Calculated results with some random noise added

- CaF2 (space group Fm-3m), Zn migration by the vacancy mechanism, fluorite-type, on Ca's site, paired with a vacancy of Ca, charge -2: approximate r²SCAN migration barrier for 3D percolation 1.43 eV
- WSe2 (space group P63/mmc), N migration by the interstitial mechanism, bulk 2H, charge -1: approximate r²SCAN E_mig within the (0 0 1) plane 2.65 eV
- Si3N4 (space group P63/m), Pt migration by the interstitial mechanism, β-phase, charge 0: approximate r²SCAN energy barrier for migration along [0 0 1] 0.42 eV
- TiC (space group Fm-3m), H migration by the interstitial mechanism, rock-salt: approximate r²SCAN migration barrier for 3D percolation 0.76 eV
- InGaAs2 (space group P-4m2), He migration by the interstitial mechanism, ordered zinc-blende, charge 0: approximate r²SCAN E_mig within the (0 0 1) plane 0.59 eV
- ZrSiO4 (space group I41/amd), Cl migration by the interstitial mechanism, zircon-type, charge +1: approximate r²SCAN energy barrier for migration along [0 0 1] 0.85 eV
- α-quartz germanium dioxide, calcium interstitial migration, charge state +2: approximate HSE energy barrier for migration along [0 0 1] 0.05 eV
- Y3Al5O12 (space group Ia-3d), Ru migration by the interstitial mechanism, garnet, charge +1, unpaired electrons: 1: approximate r²SCAN energy barrier for migration along [1 1 1] 1.13 eV
- rutile titanium dioxide, silver interstitial migration, charge state +1: approximate r²SCAN energy barrier for migration along [0 0 1] 0.14 eV
- bixbyite scandium oxide, chromium interstitial migration, charge state +3, unpaired electrons: 3: approximate HSE (remark: r2SCAN's barrier changed by -0.40 eV from the smaller supercell to the larger, so it may not be converged in the cell's size) migration barrier for 3D percolation 2.7 eV
- rhombohedral lanthanum aluminate, tantalum interstitial migration, charge state +2, unpaired electrons: 1: approximate r²SCAN migration barrier for 3D percolation 1.43 eV
- zincblende zinc telluride, nickel interstitial migration, charge state 0: approximate r²SCAN migration barrier for 3D percolation 0.26 eV
- ZrN (space group Fm-3m), B migration by the interstitial mechanism, rock-salt: approximate r²SCAN migration barrier for 3D percolation 3.23 eV
- AlN (space group P63mc), In migration by the interstitial mechanism, wurtzite, charge +1: approximate r²SCAN (remark: r2SCAN's barrier changed by +0.47 eV from the smaller supercell to the larger, so it may not be converged in the cell's size) E_mig within the (0 0 1) plane 0.42 eV
- rocksalt magnesium oxide, nickel interstitial migration, charge state +2, unpaired electrons: 2: approximate r²SCAN migration barrier for 3D percolation 0.61 eV
- zincblende gallium phosphide, V_{Ga}-mediated La_{Ga} diffusion, charge state -3: approximate r²SCAN (remark: The r2SCAN search in 216 sites also met a path whose top is at only about 2.2 eV) migration barrier for 3D percolation 2.64 eV
- InGaZnO4 (space group P2/m), P migration by the interstitial mechanism, ordered crystalline, charge +5: approximate HSE (remark: In r2SCAN a form with the displaced host atom further from the guest, or the host further rearranged, lies up to 0.3 eV below the lowest compact form) energy barrier for migration along [0 1 0] 1.69 eV
- fcc iridium, V_{Ir}-mediated Re_{Ir} diffusion: approximate r²SCAN migration barrier for 3D percolation 3.39 eV
- β-gallium oxide, lanthanum interstitial migration, charge state +3: approximate r²SCAN (remark: r2SCAN's barrier changed by +0.32 eV from the smaller supercell to the larger, so it may not be converged in the cell's size; In r2SCAN a form with the displaced host atom further from the guest, or the host further rearranged, lies up to 0.8 eV below the lowest compact form; The r2SCAN search in 90 sites also met a path whose top is at only about 1.1 eV) energy barrier for migration along [0 1 0] 2.09 eV
- corundum alumina, V_{Al}-mediated Mg_{Al} diffusion, charge state -4: approximate r²SCAN (remark: 1 of the search's elastic bands or relaxations gave no result, which could hide a lower path; The guest and the vacancy have formal charges of one sign, so they may repel, and be kept together only by the definition) E_mig within the (0 0 1) plane 2.65 eV
- monoclinic hafnium oxide, V_{O}-mediated S_{O} diffusion, charge state +2: approximate r²SCAN E_mig within the (1 0 0) plane 2.41 eV
- NiSi (space group Pnma), Ge migration by the vacancy mechanism, orthorhombic, on Ni's site, paired with a vacancy of Ni: approximate r²SCAN energy barrier for migration along [0 1 0] 1.71 eV
- SiC (space group F-43m), La migration by the interstitial mechanism, 3C, charge +3: approximate HSE migration barrier for 3D percolation 2.96 eV
- hexagonal boron nitride, oxygen interstitial migration, charge state 0: approximate r²SCAN E_mig within the (0 0 1) plane 0.55 eV
- zincblende cadmium telluride, beryllium interstitial migration, charge state +2: approximate r²SCAN migration barrier for 3D percolation 0.99 eV
- zincblende zinc sulfide, V_{Zn}-mediated Si_{Zn} diffusion, charge state 0: approximate HSE migration barrier for 3D percolation 2.53 eV
- zincblende aluminum arsenide, molybdenum interstitial migration, charge state 0: approximate r²SCAN (remark: At the highest saddle the closed shell isn't the lowest electronic state; If the spin changes on the way, to 4 unpaired electrons, the barrier in r2SCAN could be as low as 2.25 eV; If the spin changes on the way, to 4 unpaired electrons, the barrier in HSE06 could be as low as 2.22 eV; If the spin changes on the way, to 2 unpaired electrons, the barrier in r2SCAN in the smaller cell could be as low as 2.72 eV) migration barrier for 3D percolation 3.2 eV
- zincblende boron arsenide, V_{B}-mediated Ti_{B} diffusion, charge state -2: approximate HSE (remark: In r2SCAN, at the lowest form, the triplet lies only +0.22 eV from the closed shell before it relaxes, and it has a path only in the smaller cell) migration barrier for 3D percolation 3.77 eV
- tetragonal strontium titanate, carbon interstitial migration, charge state +4: approximate r²SCAN migration barrier for 3D percolation 2.4 eV
- wurtzite zinc oxide, fluorine interstitial migration, charge state -1: approximate r²SCAN E_mig within the (0 0 1) plane 0.96 eV
- Ti (space group P63/mmc), Pd migration by the vacancy mechanism, hcp, on Ti's site, paired with a vacancy of Ti: approximate r²SCAN E_mig within the (0 0 1) plane 1.11 eV
- zincblende gallium arsenide, tungsten interstitial migration, charge state +2, unpaired electrons: 2: approximate r²SCAN (remark: The search reached its limit of time before it had tried every likely hop, so a lower path is likelier than usual; If the spin changes on the way, to 4 unpaired electrons, the barrier in r2SCAN could be as low as 1.17 eV; If the spin changes on the way, to 4 unpaired electrons, the barrier in HSE06 could be as low as 1.24 eV) migration barrier for 3D percolation 1.66 eV